Please note that all values here are machine-learned estimates of the indicated method's results, not actual calculations or measurements. Some random noise has been added.

Going by ML-estimated HSE06, the pair binding energy for zinc-blende GaSb containing an interstitial Cu atom and a single B interstitial as nearest neighbours (remark: all defects neutral) should be 1.19 eV.
We report the ML-estimated HSE06 pair binding energy (energy of the isolated neutral defects minus that of the neutral pair) for a substitutional Ti atom in the first coordination shell of one Li atom in place of a host C atom in C (Fd-3m) as about 5.42 eV.
The table lists the ML-estimated HSE06 pair stabilization energy (energy saved by combining two neutral defects into a neutral complex) for a defect pair in hafnon, HfSiO4 with one C atom in place of a host O atom next to a single C atom replacing Si as 1.3 eV.
Evaluating the complex binding energy (sum of the two neutral formation energies minus that of the neutral pair) for an interstitial Pt atom directly beside substitutional Nb on the B site in BAs (F-43m) with ML-estimated HSE06 gives 2.9 eV.
In the case of one Ti atom in an interstitial position and Na at a site normally held by Zn side by side in zinc-blende ZnS, the neutral-pair binding energy (positive when the pair is more stable than its separate neutral parts) from ML-estimated HSE06 is about 3.84 eV.
What does ML-estimated HSE06 give for the pairing energy (isolated neutral defects minus neutral pair, positive if bound) of Bi occupying one S site immediately neighbouring O occupying one S site in monolayer MoS2? -0.2 eV.
According to ML-estimated HSE06, the neutral-pair binding energy (positive when the pair is more stable than its separate neutral parts) for zinc-blende CdTe containing Se at a site normally held by Te and Zr on the Cd sublattice as nearest neighbours equals about 1.0 eV.
According to ML-estimated HSE06, the pair binding energy for fluorite CaF2 with one Ni atom in place of a host Ca atom sitting right next to the Ru-on-Ca substitution (remark: all defects neutral) equals 1.5 eV.
Estimated defect-defect binding energy for Hf at a site normally held by Sn paired with Mo occupying one Sn site at nearest-neighbour distance in rutile SnO2 (remark: all defects neutral) (ML-estimated HSE06): 0.5 eV.
ML-estimated HSE06 puts the pair binding strength (energy by which the neutral pair lies below its separate neutral constituents) for the 1NN complex of a single Mg atom replacing In with the Pd_In substitutional defect in zinc-blende InP at -0.1 eV.
